Neural-network predictions for known or invented materials (not simulated directly).

compound & symmetry & theory & wavelength at the reflectance minimum [nm] \\
\hline
Ti6CaMg2 & P-3m1 & ML-r2SCAN & 463 \\
Au6CuGe & I4/mmm & ML-r2SCAN & 465 \\
SrPtAuIn2 & P4/nmm & ML-r2SCAN & 562 \\
Mg12Ca4Si3Ge3 & I-4m2 & ML-r2SCAN & 546 \\
Ga4Ag3MgBa2 & P-4m2 & ML-r2SCAN & 432 \\
Sc4RuFe3 & I4/mmm & ML-r2SCAN & 464 \\
Pt2BiSn & P-6m2 & ML-r2SCAN & 482 \\
La2Ti7Cu6PtAu & Pm & ML-r2SCAN & 468 \\
Zn17YCa2Ba & P-43m & ML-r2SCAN & 620 \\
PtCu22Au4 & F-43m & ML-r2SCAN & 544 \\
Ni4VSrP5 & P2/c & ML-r2SCAN & 461 \\
TaNb7As2Au2N4 & P-42_1m & ML-r2SCAN & 531 \\
Sc4PSSe2 & P2/m & ML-r2SCAN & 516 \\
Au3AgU2Si4 & P-4m2 & ML-r2SCAN & 616 \\
GaSrGeSi2 & I4mm & ML-r2SCAN & 614 \\
Nb2V4Si3C3 & C2/c & ML-r2SCAN & 452 \\
Y3ScIr & P42/m & ML-r2SCAN & 450 \\
Er5As4Se & Immm & ML-r²SCAN+rVV10 & 551 \\
Sc6Si & P6_3/mmc & ML-r2SCAN & 538 \\
Y6Ge2Te3Se & C2/m & ML-r²SCAN+rVV10 & 475 \\
Y2FPt4Ga3 & P-4m2 & ML-r2SCAN & 444 \\
ZrTi7AlInGe & P4/nmm & ML-r2SCAN & 471 \\
Ba2MgIn3Sn4 & P-4m2 & ML-r2SCAN & 652 \\
Ag2Al3MgCa2 & P2_1/c & ML-r2SCAN & 587 \\
Sc4Mg3Ag & P4/mmm & ML-r2SCAN & 463 \\
In16Zr3Ge4SbTe8 & P3m1 & ML-r2SCAN & 524 \\
In9Pt4Sc11 & Cmmm & ML-r2SCAN & 442 \\
In2WMg & P4/mmm & ML-r2SCAN & 541 \\
In3RhY2 & P6/mmm & ML-r2SCAN & 486 \\
Al10Mn2Sc & Cmcm & ML-r2SCAN & 501 \\
AuNi3Sr2Sb4 & P-4m2 & ML-r2SCAN & 516 \\
Zr3C2N & Immm & ML-r2SCAN & 644 \\